Properties predicted by machine learning (not simulated directly)

Calculations on the Pt3Te4 (0001) (R-3m)/barium orthoplumbate (112) (I4/mmm) interface with ML-r²SCAN+rVV10 with HSE06 band edges (remark: this method failed a lab check) yield an n-type SBH of 0.30 eV.
With ML-r²SCAN+rVV10 with HSE06 band edges, we obtain for the diyttrium carbide (0001) (R-3m)/tin selenide (010) (Cmcm) interface (remark: this method failed a lab check) an n-type SBH of -0.17 eV.
Calculations on the nickel subsulfide (10-11) (R32)/Si3Ge (110) (P-4m2) [diamond structure (100)] interface with ML-r²SCAN+rVV10 with HSE06 band edges (remark: this method failed a lab check) yield an n-type SBH of 0.47 eV.
Calculations on Pm-3m ThTe(110) on R-3c TeO3(0001) with ML-r²SCAN+rVV10 with HSE06 band edges (remark: this method failed a lab check) yield an n-type SBH of -0.28 eV.
Calculations on the zirconium dodecaboride (100) (Fm-3m)/GST124 (0001) (R-3m) interface with ML-r²SCAN+rVV10 with HSE06 band edges (remark: this method failed a lab check) yield an n-type SBH of -0.02 eV.
With ML-r²SCAN+rVV10 with HSE06 band edges, we obtain for the Nb3S4 (10-10) (P63/m)/gallium telluride (20-1) (C2/m) interface (remark: this method failed a lab check) an n-type SBH of 0.77 eV.
With ML-r²SCAN+rVV10 with HSE06 band edges, we obtain for the AuSn4 (010) (Ccce)/barium hydride chloride (001) (P4/nmm) interface (remark: this method failed a lab check) an n-type SBH of 2.19 eV.
Calculations on the FeCo (110) (Pm-3m)/scandium oxide (100) (Ia-3) interface with ML-r²SCAN+rVV10 with HSE06 band edges (remark: this method failed a lab check) yield an n-type SBH of 2.03 eV.